# Approximate values from a learned model for known or invented materials

Calculations on AgAsS3 in P42/mnm, #136 with ML-r2SCAN+rVV10 yield a hole mass (in the ab plane) of 1.9 m_e.

Calculations on Mn3MgBr8 in R-3m, #166 with ML-r2SCAN+U+rVV10 yield a hole mass (in the ab plane) of 2.0 m_e.

Calculations on Rb2IrO2I4 in I4/mmm, #139 with ML-r2SCAN+rVV10 yield a hole mass (in the ab plane) of 0.8 m_e.

With ML-r2SCAN, we obtain for K3RhO3 in R-3, #148 a hole mass (in the ab plane) of 25 m_e.

With ML-r2SCAN, we obtain for Na6BaF12 in R-3, #148 a hole mass (in the ab plane) of 19 m_e.

Calculations on TaMo(SbO4)3 in R3c, #161 with ML-r2SCAN yield a hole mass (in the ab plane) of 9 m_e.

With ML-r2SCAN, we obtain for AgAlSiSe4 in I-4, #82 a hole mass (in the ab plane) of 1.6 m_e.

Calculations on Na2LaPuO2Se2 in P4mm, #99 with ML-r2SCAN yield a hole mass (in the ab plane) of 14 m_e.